Estimates, from a fitted model

# ML-estimated hardness [HV]; ML-estimated shear modulus G [GPa]; ML-estimated thermal conductivity [W/(m K)]; ML-estimated bulk modulus [GPa]; ML-estimated characteristic Debye temperature [K]
intermetallic CrYCo = 474 33.7 4.91 93 282
intermetallic Ho2Zn2Al = 432 40.8 15.5 69 287
magnesium zinc boride Mg0.99Zn0.01B2 = 1692 118 105 146 1036
indium boride InB = 509 47.5 47.7 93 319
intermetallic HoAl4Ni = 631 62 32.5 98 428
manganese zirconium silicide Mn0.18Zr0.82Si2 = 1132 106 19.8 139 574
Sc2Ir0.92N0.08Pd5Nb = 502 66 15.6 177 285
aluminum tin oxide Al4SnO8 = 1212 96 9.3 179 715
NdGe2Pd2 = 377 43.2 20.7 114 286
InPW = 573 71 13.1 153 306
TlBrO4 = 151 12.2 1.38 25.9 176
HfZrMoC3 = 2155 178 15.1 255 616
Ti0.492C0.328Ta0.1Al1.08 = 588 102 20.2 135 572
titanium aluminum tin carbide Ti2Al0.3Sn0.7C = 415 101 27.9 153 556
hexagonal hafnium niobium boride Hf0.6Nb0.4B2 (P6/mmm, No. 191) = 1979 239 94 263 741
intermetallic WNiCu4 = 576 75 25.8 196 358
ScRh3B0.6C0.4 = 884 94 20.0 218 398
gallium platinum molybdenum boride GaPtMoB2 = 925 102 17.5 221 399
Hf2SSb = 470 61 14.3 134 278
lanthanum neodymium palladium sulfide LaNdPd6S8 = 369 35.6 3.00 108 278
zirconium tantalum boride Zr0.25Ta0.75B2 = 2601 230 74 295 696
intermetallic MnPdPr = 325 21.8 7.6 72 186
GaO = 512 38.1 20.1 95 375
manganese gallium boride Mn2GaB2 = 727 94 11.6 129 564